Predictions of a model fitted to DFT for known or invented materials (not calculations).

| crystal | space group | case | functional | remark | result |
|---|---|---|---|---|---|
| alpha-Ge3N4 | - | Sb_Ge | ML-DD-RSH-CAM | further charges may be stable | transition level above valence band (+1/0) 3.68 eV |
| KSbO3/KNb0.25Sb0.75O3 heterojunction on a (001) YInO3 substrate | - | - | an ML model of a dielectric-dependent hybrid + spin-orbit coupling | this method failed a lab check | electron barrier from the first layer into the second 1.53 eV |
| amorphous SiO2/HfO2 with a mixed-oxide dipole layer (50% Ga, 50% Sr, 10.9×10¹⁴ cations/cm²) | - | - | ML-DFT-r2SCAN | a learned potential made the glass; this method failed a lab check; the HfO2 is largely crystalline | threshold shift -0.619 V |
| CrSe6Sn2 | C2/m | - | ML-r2SCAN+rVV10 | - | formation energy -0.47 eV/atom |
| Mg0.7Ta0.3O1.45/GaN gate stack | - | - | ML-r2SCAN with hybrid band edges | a learned potential made the glass; this method failed a lab check | electron barrier 1.63 eV |
| La2N2PuSe2 | C2/m | - | ML-DFT-HSE06 | - | predicted band gap 1.53 eV |
| amorphous LuBaOx (Lu:Ba = 86:14) | - | - | ML-r2SCAN+rVV10 | a learned potential made the glass | density 8.56 g/cm³ |
| Nb4Rh9S5Te4Zr3 | C2 | - | ML-DFT-r2SCAN | - | formation energy -0.91 eV/atom |